Surrogate-model predictions for real and hypothetical materials (not calculations):

When the (111) face of MnCuAl2 (Fm-3m) is calculated with ML-r2SCAN meta-GGA, the half the trace of the surface stress tensor (tensile positive) is 1.23 N/m.

When the (021) surface of Ni3Se4O10F2 (C2/m) is calculated with ML-r²SCAN+U, the half the trace of the surface stress tensor (tensile positive) is 0.33 N/m.